Neural-network predictions for materials that may not exist:

ML-r²SCAN predicts that Zr3NpN6 (R-3) has an incompressibility of 196 GPa.
ML-r²SCAN gives Mg4Zn4I2O15 (P212121) a static ε_r of 10.0.
ML-r²SCAN gives VTi6Sb2 (P-62m) an intraband plasma frequency of 1.61 eV.
ML-HSE06 gives MoCaSrBaO6 (F-43m) a predicted band gap E_g of 3.44 eV.
ML-r²SCAN predicts that Cd3NpO6 (R-3) (at 300 K) has a lattice thermal conductivity κ_pure of isotopically pure material of 3.8 W/(m·K).
ML-r²SCAN+rVV10 predicts that bilayer SnBi2S4 (remark: this method failed a lab check) has a reversible work of separation per unit interface area of 0.280 J m-2.
ML-r²SCAN+rVV10 with HSE06 band edges gives a film of chalcopyrite MgGeP2 (100) on tetragonal HgCdTe2 (100) [zincblende (110)] an E_v(MgGeP2) - E_v(HgCdTe2) of -0.28 eV.
ML-r²SCAN gives a (111) slab of Zn15AuIr24La8 (Cmm2) a surface energy per unit area of 1.73 J m-2.